Throughout this document, values are a machine-learned model's estimates of what the named functional would produce, not calculations or measurements. Some random noise has been added.

The table lists the ML-predicted HSE sequential binding energy (energy with which the preformed neutral cluster holds one further neutral interstitial) for the complex formed when the O_i defect joins the vacancy-centred P2V cluster in diamond-cubic Ge (Fd-3m) as about 2.1 eV.
The ML-predicted HSE number for the binding energy (positive if they attract) (between neutral defects) of the Mn_i-Ba_Si associate in silicon-I is about 2.4 eV.
The ML-predicted HSE value of the interstitial detachment energy (cost of moving the added interstitial far from the cluster, all species neutral) for the complex formed when interstitial Cr joins the Se4V complex in diamond-cubic Ge is about 1.5 eV.
If ML-predicted HSE is used for the complex formed when a single Zn interstitial joins a cluster of two Sb substituted next to a vacancy in diamond cubic silicon, the resulting interstitial binding energy (relative to the existing neutral cluster and a distant neutral interstitial, positive if bound) is 4.03 eV.
The value we adopt for the ML-predicted HSE binding energy (positive means attraction) for neutral pair from neutral constituents of a defect pair of a C interstitial defect and Mn at a substitutional site (C_i–Mn_Si) in elemental silicon-I is 2.26 eV.
For a system consisting of the PAl3V cluster in Ge (remark: all defects neutral), the ML-predicted HSE total binding energy is about 2.87 eV.
If ML-predicted HSE is used for a complex of a Ni interstitial defect and a Ta interstitial defect in Si, the resulting binding energy of the complex (neutral defects, positive if bound) is about 0.8 eV.
[ML-predicted HSE] The vacancy-dopant cluster binding energy (amount by which the neutral cluster lies below all its isolated neutral parts) for a monovacancy with two As and two Sb substituted in its first shell in diamond cubic Si (Fd-3m) is about 6.44 eV.
The ML-predicted HSE functional places the interstitial-to-cluster binding energy for interstitial Pt added to a vacant site bordered by one C in substitutional positions in Si-I (remark: all defects neutral) at 5.0 eV.
For a system consisting of a single As3V defect in diamond-cubic Ge, the ML-predicted HSE total complex binding energy (summed formation energies of the neutral constituents minus that of the neutral cluster) is about 5.09 eV.
For B in an interstitial position adjacent to F in an interstitial position in zinc-blende Si₀.₅Ge₀.₅ (an ordered alloy), we find the ML-predicted HSE association energy for neutral pair from neutral constituents (> 0 is attractive) to be about 2.08 eV.
Within ML-predicted HSE, the binding energy (positive if they attract) (between neutral defects) for the Ga-Zn pair (Ga_Ge–Zn_i) in zincblende GeSi (an ordered alloy) comes to 1.66 eV.
For Mg on Si's site next to S on Si's site in zinc-blende SiGe (F-43m, an ordered alloy), we find the ML-predicted HSE binding energy (positive if they attract) (between neutral defects) to be 1.5 eV.
The trap binding energy (last interstitial only, all species neutral, positive if trapped) obtained with ML-predicted HSE for the Cu_i defect added to a monovacancy with one As substituted in its first shell in diamond-cubic Ge (Fd-3m) is 3.5 eV.
